Estimates, from a fitted model

For each compound: ML-estimated a lattice parameter [angstroms]; ML-estimated heat of formation [eV/atom]; ML-estimated volume per atom [Å³/atom]
Ba1.97Na0.03TmRuO6 (Fm-3m) 8.25, -2.79, 14.26
Fe5Se2O10 (P6_3/mmc) 7.14, -1.41, 12.20
PtLu (Pm-3m) 3.472, -1.17, 19.72
Ca0.98Cu0.02O (Fm-3m) 5.319, -3.24, 13.76
Sn2S2Ru3 (R-3m) 6.85, -0.39, 17.36
HoK2CsAs2O8 (P-3m1) 5.662, -2.35, 17.03
Ti5.009Ge2.74Al0.2008Pt0.0502 (P63/mcm) 7.86, -0.70, 16.18
BeK3Br5 (I4/mcm) 9.80, -1.83, 31.6
ISe (Fm-3m) 7.51, 0.03, 35.8
Ni20Al3B6 (Fm-3m) 9.86, -0.37, 9.80
VNbNd2O8 (I4_1/a) 5.224, -3.29, 13.31
Sr1.61Y0.39CrWO6 (Fm-3m) 7.69, -2.84, 12.29
TmTlAu2 (Fm-3m) 6.78, -0.63, 20.6
Mn0.27Fe0.73Ru2Sn (Fm-3m) 6.97, -0.15, 14.98
SrO2Ge2 (I4/mmm) 5.151, -1.82, 17.77
Lu0.85Y0.15VO4 (I41/amd) 7.14, -3.15, 12.97
ErZnNO (R-3m) 3.469, -2.07, 12.86
Sn0.88Y0.28F2.12 (Fm-3m) 8.79, -2.82, 17.40
Ho2BaS4 (Fd-3m) 9.46, -2.43, 25.6
NiNdSi (P6_3/mmc) 4.107, -0.77, 19.32
RuMn10Al3 (P6_3/mmc) 5.777, -0.20, 13.31
Co12CaB6 (R-3m) 8.98, -0.29, 10.03
Mn40Ni40Cr10Cu10 (Fm-3m) 3.451, -0.13, 12.65
NdCoSbO (P4/nmm) 4.132, -1.73, 18.52
K2MoBr6 (Fm-3m) 10.04, -1.32, 30.9
WGdN2 (Fm-3m) 4.770, -1.10, 12.45
Fe4Pd (P63/mmc) 4.075, -0.02, 12.88
Be2ErGe (Fm-3m) 5.249, -0.48, 14.72
Sr2Dy0.02Mn0.98MoO6 (Fm-3m) 7.26, -2.67, 12.80
MoNi3O (Pm-3m) 3.967, -0.49, 11.19
Al3Ti2Zr3 (P6_3/mcm) 7.37, -0.45, 19.07
stannite-type ZnAg2GeS4 5.557, -0.49, 21.4